# Machine-learning estimates for possibly hypothetical materials

* Th₃Ni₄Sb₄ [I4̄2m], migration of the Th interstitial, ion charge: 3, path: the easiest: ML-r2SCAN+rVV10 on a learned potential's paths migration barrier 1.5 eV
* Ta5As4 on AlGaN2(0001): ML-r2SCAN meta-GGA interface energy 1.4 J/m²
* Ba₃ZnRu₂O₉ [P3̄m1], (101̄2) face: ML-r2SCAN+rVV10 ionization energy 4.8 eV
* C8H22N2O7 [P21], carriers: electrons: ML-HSE06 with spin-orbit coupling where it matters, over all directions electron effective mass 6 electron masses
* KTbPdO3 [C2/m]: ML-r2SCAN meta-GGA hole mass 3.0 m_e
* Gd₂Ti₂O₇(110)/KNbO₃(010) heterojunction: ML-r2SCAN+rVV10 with HSE06 band edges (remark: 4f levels left out) valence offset (film less substrate) -0.1 eV
* Cr(110) deposited on KBr(001): ML-r2SCAN+rVV10 with HSE06 band edges electron barrier 1.4 eV
* 1L GeS supported on Ag(100): ML-r2SCAN+rVV10 with HSE06 band edges (remark: this method failed a lab check) electron barrier 0.8 eV
* AcRh₂Al₅ [Immm], (001) face: an ML model of the study of adsorption in HSE06+D4 (starting from r2SCAN's structures) adsorption energy of Cl by HSE06+D4 -2.5 eV
* Be₄GeC₃ [I4̄m2], (116) face: ML-r2SCAN meta-GGA ionization energy 4.4 eV
* CsCoRhCl₆ [C2]: ML-HSE06 hybrid DFT electronic permittivity 3.1
* RuAl(110) deposited on β-silicon nitride-structured Si₃N₄(0001): ML-r2SCAN+rVV10 with HSE06 band edges electron barrier 3.9 eV
* KP4N7 [Pnma]: ML-r2SCAN meta-GGA electronic permittivity 3.8
* ordered ScSb₀.₅P₀.₅ [P6₃/mmc]: ML-r2SCAN meta-GGA bulk modulus 85 GPa
* Li₇TaO₆ [R3], substitutional Fe impurity at the Li site: ML-r2SCAN with HSE06 band edges (remark: further charges may be stable) transition level above valence band (+1/0) 4.4 eV
* Lu₃Co/SiO₂: ML-r2SCAN meta-GGA (remark: a learned potential made the glass) unrelaxed work of separation 3.0 J/m²
* YTa3O9 [P21/m], Y migration by the vacancy mechanism, charge: 3, path: the easiest: ML-HSE06 on a learned potential's paths migration barrier 3.6 eV
* TlAuThTe₃ [P3̄]: ML-r2SCAN+rVV10 electron effective mass 0.9 electron masses
* amorphous Si₀.₄₈Y₀.₃₄Ta₀.₁₈O₁.₁₆₉N₀.₅₀₁: ML-HSE06 hybrid DFT (remark: a learned potential made the glass) estimated gap with tail states 3.9 eV
* Er2Ga3SiIr2 [I4mm]: ML-r2SCAN meta-GGA formation energy -0.9 eV per atom
* Tm₆Ni₂Si [Immm]: ML-r2SCAN meta-GGA shear modulus 32 GPa
* RbNa₈Ga₃P₆ [Pnma]: ML-r2SCAN meta-GGA electronic permittivity 6.5
* La₃Mo/HfO₂: ML-r2SCAN meta-GGA (remark: a learned potential made the glass; this method failed a lab check) effective work function 3.3 eV
* ZrScSi [Pnma], (210) face: an ML model of the study of adsorption in HSE06 (starting from r2SCAN's structures) adsorption energy of OH by HSE06 -2.4 eV